Estimates, from a fitted model

# ML-estimated volume per atom [Å³]
NdCoBi$_{5}$O$_{10}$: 15.31
Sr15TmS12I3Br6: 30.1
CaCdInF7: 13.76
C$_{5}$F$_{2}$H$_{3}$OP: 11.55
GdMnTe$_{2}$O$_{7}$: 14.15
K$_{6}$PdW$_{4}$I$_{2}$N$_{2}$: 27.2
K$_{6}$AlSb$_{3}$: 37.3
H7C5Br2F2ClO: 13.37